A fitted model's guesses for real and hypothetical materials.

[an ML model of the study of adsorption in HSE06 (starting from r2SCAN's structures)] Sc2In3Ga3N8 (P21), (101) surface: H adsorption energy (HSE06) = -1.12 eV